Estimates, from a fitted model

Columns: ML-estimated Debye temperature [K]; ML-estimated linear thermal expansivity [×10⁻⁶ K⁻¹]; ML-estimated mean atomic volume [Å³]
MgZrI 208 16.6 26.2
Ni$_{12}$Y$_2$P$_7$ 442 12.1 12.55
Ta2V1.11Si2.89 466 8.5 14.52
FeBa$_2$TeO$_6$ 427 10.0 13.52
BiAg 120 20.3 24.7
Ag$_{0.9}$Zn$_{0.1}$ 218 19.4 16.77
GeF$_3$ 248 22.6 14.84
Ag$_2$RuO$_8$RbV$_2$ 308 12.1 13.90
Pt$_5$Sn$_2$TmCe$_4$ 193 12.3 23.1
orthorhombic Sb$_3$Pd (#62) 212 12.6 24.6
NiCeB 319 9.8 15.10
Sr$_{0.005}$B$_2$Ru$_{0.995}$ 707 6.9 9.00
Li6BiAg 239 31.4 18.55
CeNiSi 265 11.7 19.26
OsZn$_5$V 325 13.9 14.30
Ni4GdGe12 326 12.9 16.52